Surrogate-model predictions

When hexagonal PtSn(10-10)/monoclinic XeF₄(10-2) is calculated with ML-r2SCAN+rVV10 (remark: this method failed a lab check: work of separation), the W_sep is 3.6 J/m². When I4/m Hf5Te4(100) on Fm-3m InTe(111) is calculated with ML-r2SCAN+rVV10, the W_sep is 0.9 J/m². When orthorhombic MgSiN₂(010)/cubic BeS(110) is calculated with ML-r2SCAN+rVV10, the W_sep is 0.9 J/m². When I41/amd WB(001) on Pbcn Mo2C(111) is calculated with ML-r2SCAN+rVV10, the W_sep is 4.1 J/m².